Within ML-HSE06 hybrid DFT, the O self-interstitial in pentasodium aluminate (#59) (remark: further charges may be stable) is found to have a (0/−) thermodynamic transition level above the valence band edge of 2.65 eV.
Cu(001) deposited on SrO(001) (rock salt structure) was studied in ML-r²SCAN+rVV10 with HSE06 band edges, where its n-type SBH equals 2.20 eV.
KNa(NO3)2 (C2/c) was studied in ML-r2SCAN meta-GGA, where its me* equals 3.4 m₀.
Mg2NI (#62) was studied in ML-r2SCAN meta-GGA, where its static εr equals 14.2.
Eu3TiSiPt5Rh (#139) was studied in ML-PBEsol + spin-orbit coupling, where its electrical resistivity at 300 K equals 56 micro-ohm cm.
Within ML-HSE06 hybrid DFT, amorphous Ga–Si–Te–Se (4 at.% Ga, 11 at.% Si, 76 at.% Te and 9 at.% Se) (remark: a learned potential made the glass) is found to have a predicted energy gap excluding band tails of 1.38 eV.
Ca2CuAu4Ge3 (P-1) was studied in ML-r2SCAN meta-GGA, where its G equals 21.0 GPa.
the β-Al0.5Ga1.5O3–β-Al0.25In0.25Ga1.5O3 heterointerface grown on β-Al0.5Ga1.5O3(001) was studied in an ML model of a dielectric-dependent hybrid + spin-orbit coupling (remark: this method failed a lab check), where its valence band step from β-Al0.25In0.25Ga1.5O3 to β-Al0.5Ga1.5O3 equals -0.02 eV.
A dilute Sc dopant in molybdenum was studied in ML-r2SCAN meta-GGA, where its solution enthalpy referenced to the pure solute element equals -0.13 eV.
Within ML-r²SCAN+U, KPbF4·H2O (#15) (remark: without LO-TO splitting) is found to have a highest Γ-point phonon frequency of 3775 cm⁻¹.
Within ML-r²SCAN+rVV10 with HSE06 band edges, Hf(0001) deposited on LaInO3(010) (orthorhombic perovskite structure) is found to have an n-type SBH of 0.93 eV.
Within ML-r2SCAN meta-GGA, amorphous Sn43Ge8Se36Te13 (remark: a learned potential made the glass) is found to have a low-frequency dielectric constant of 34.1.